Estimated by a model fitted to DFT

ML-estimated r2SCAN+rVV10 run on InAs(100) (F-43m) with a NbO(100) (Pm-3m) overlayer (remark: this method failed a lab check: work of separation) finished: ideal work of separation = 3.1 J m⁻²
ML-estimated r2SCAN+rVV10 run on CdS(10-10) (P6₃mc) with an InBi(001) (P4/nmm) overlayer (remark: this method failed a lab check: work of separation) finished: ideal work of separation = 0.3 J m⁻²
ML-estimated r2SCAN+rVV10 run on V(110) (Im-3m) with a Ta₂C(01-11) (P-3m1) overlayer finished: ideal work of separation = 4.8 J m⁻²
ML-estimated r2SCAN+rVV10 run on Fe₄N(110) (Pm-3m) with a LiTl(110) (Pm-3m) overlayer finished: ideal work of separation = 1.8 J m⁻²
ML-estimated r2SCAN+rVV10 run on P4/mmm FePt(100) on Cmcm BaZnOS(110) (remark: this method failed a lab check: work of separation) finished: ideal work of separation = 1.9 J m⁻²
ML-estimated r2SCAN+rVV10 run on W₅Si₃(100) (I4/mcm) with a LaZn₅(11-21) (P6/mmm) overlayer finished: ideal work of separation = 2.5 J m⁻²
ML-estimated r2SCAN+rVV10 run on Fm-3m Al(111) on Fm-3m Rh(111) finished: ideal work of separation = 4.8 J m⁻²
ML-estimated r2SCAN+rVV10 run on OsAl₂(101) (I4/mmm) with a RuO₂(100) (P4₂/mnm) overlayer (remark: this method failed a lab check: work of separation) finished: ideal work of separation = 4.5 J m⁻²